{"compound": "Mg₅O₄F₂", "space_group": "Pmn2₁", "method": "ML-DFT-r2SCAN", "electronic contribution to the dielectric constant from r2SCAN": 2.67}
{"compound": "Sc4Sn3O12", "space_group": "P-1", "method": "ML-DFT-r2SCAN", "electronic contribution to the dielectric constant from r2SCAN": 4.31}
{"compound": "Ba₁₄Ca₇Ga₆O₄₆", "space_group": "Cc", "method": "ML-DFT-r2SCAN", "electronic contribution to the dielectric constant from r2SCAN": 3.46}
{"compound": "La₂TeSe₃S₇", "space_group": "I4̄", "method": "ML-r²SCAN and r²SCAN+rVV10", "ion-clamped dielectric constant": 8.7}